# ML estimates (not first-principles results)

Calculations on KLiTe (No. 129) with ML-r²SCAN (remark: without LO-TO splitting) yield a highest zone-center phonon of 336 cm-1.